Values estimated by a neural network for possibly hypothetical materials

triclinic Ba2Ti3W(AsO4)6 (P-1)
functional: ML-r2SCAN+U
stiffness matrix element C33: 102 GPa